Surrogate-model predictions

ferroelectric orthorhombic hafnium oxide, C interstitial paired with a W substitutional on Hf by ML-predicted DFT-HSE06 => complex binding energy for Fermi level at the host's own trapped hole's level (positive if bound) -1.08 eV